Surrogate-model predictions

## Y3Al5O12, interstitial S in the 0 charge state, garnet
ML-estimated HSE06 results
migration energy: 0.92 eV

## CaF2, S_i [0], fluorite-type
estimated HSE06 results
migration barrier: 0.64 eV

## InGaAs2, vacancy-assisted F on As sites (with V_As), q = +3, ordered zinc-blende
estimated r2SCAN results
rate-limiting migration barrier: 2.13 eV

## α-quartz SiO2, S interstitial with charge +2
ML-r2SCAN results
energy barrier for diffusion (excluding formation): 0.95 eV

## β-Si3N4, +4 state of diffusing Zr interstitials
surrogate r2SCAN results
activation energy for migration: 0.74 eV

## GaP, mobile interstitial Au, q = +1, zinc-blende
surrogate HSE06 results
rate-limiting migration barrier: 0.51 eV

## silicon in Fd3̄m, #227, vanadium interstitial migration, diamond-cubic, -1 charge state
ML-DFT-HSE06 results
migration barrier: 1.35 eV

## Ga2O3 in C2/m, interstitial W atom carrying total charge +2, β-phase
surrogate r2SCAN results
migration barrier: 1.28 eV

## CdTe, 0 state of vacancy-assisted Ti on Cd sites (with V_Cd), zinc-blende
surrogate r2SCAN results
activation energy for migration: 1.38 eV

## SiC in P63mc, vacancy-mediated Au diffusion, 4H, on Si's site, paired with a vacancy of Si, charge -1
ML-HSE06 results
energy barrier for diffusion (excluding formation): 4.59 eV

## ZrO2 in P21/c, migration of interstitial W, monoclinic, charge +4
ML-predicted r2SCAN results
migration enthalpy: 2.47 eV

## In2O3 in Ia-3, H interstitial, q = +1, bixbyite
ML-r2SCAN results
migration barrier: 0.87 eV

## BN, Pd in interstitial configuration, q = +2, zinc-blende
ML-predicted r2SCAN results
kinetic barrier to long-range diffusion: 1.91 eV

## ZnSe in F-43m, interstitially diffusing Hf carrying total charge +2, zinc-blende
estimated r2SCAN results
hopping barrier for long-range diffusion: 1.28 eV

## TiC in Fm-3m, substitutional Sr on the Ti sublattice diffusing with a Ti vacancy, rock-salt
ML-estimated r2SCAN results
migration barrier: 5.07 eV

## ZrN in Fm-3m, As on the N site paired with a N vacancy, rock-salt
ML-r2SCAN results
hopping barrier for long-range diffusion: 3.71 eV

## wurtzite BeO, vacancy-assisted C on O sites (with V_O) in the +2 charge state
ML-estimated r2SCAN results
hopping barrier for long-range diffusion: 2.81 eV

## Sc2O3 in Ia-3, As migration by the interstitial mechanism, bixbyite, charge +5
ML-r2SCAN results
hopping barrier for long-range diffusion: 2.45 eV

## hexagonal La2O3, Cl_O with a neighbouring V_O, q = +3
ML-predicted HSE06 results
long-range migration barrier: 1.2 eV

## C in Fd-3m, -2 state of Li on C moving with a neighbouring V_C, diamond-cubic
ML-HSE06 results
energy barrier for diffusion (excluding formation): 7.32 eV

## Ge in Fd-3m, +1 state of interstitial Y, diamond-cubic
estimated r2SCAN results
activation energy for migration: 1.43 eV

## YOF in R-3m, migration of interstitial Pt, rhombohedral, charge 0
estimated r2SCAN results
hopping barrier for long-range diffusion: 1.45 eV

## AlAs in F-43m, vacancy-assisted La on Al sites (with V_Al), q = -3, zinc-blende
ML-estimated HSE06 results
energy barrier for diffusion (excluding formation): 2.42 eV

## WSe2, +2 state of interstitially diffusing Cu, bulk 2H
ML-predicted r2SCAN results
migration barrier: 0.74 eV

## ZnTe in F-43m, diffusing Fe interstitials carrying total charge 0, zinc-blende
ML-r2SCAN results
diffusion barrier: 0.51 eV

## Al2O3 in C2/m, interstitial Co atoms in charge state +1, θ-phase
ML-r2SCAN results
migration energy: 0.28 eV

## TaC in Fm-3m, vacancy-assisted Hf on Ta sites (with V_Ta), rock-salt
ML-estimated r2SCAN results
hopping barrier for long-range diffusion: 5.08 eV

## quartz-type GeO2, P_i, q = +3
surrogate r2SCAN results
hopping barrier for long-range diffusion: 1.55 eV

## bulk 2H-MoS2, 0 state of interstitial P atoms
surrogate HSE06 results
migration barrier: 0.84 eV

## LiTaO3, B_i with charge +1, rhombohedral
ML-r2SCAN results
migration energy: 1.12 eV

## SnO in P4/nmm, W migration by the interstitial mechanism, tetragonal, charge +3
ML-predicted r2SCAN results
diffusion barrier: 1.26 eV

## HfZrO4 in Pc, Cr migration by the interstitial mechanism, ordered ferroelectric, charge +2
estimated HSE06 results
migration barrier: 2.29 eV